Machine-learning estimates, not calculations

P63/mmc Pt2B(0001) on P213 PdGa(111) by estimated r2SCAN+rVV10 => separation work 3.2 J m-2
YCu5 (0001) on top of trigonal GeO2 (10-10) by estimated r2SCAN+rVV10 (remark: this method failed a lab check: work of separation) => separation work 3.2 J m-2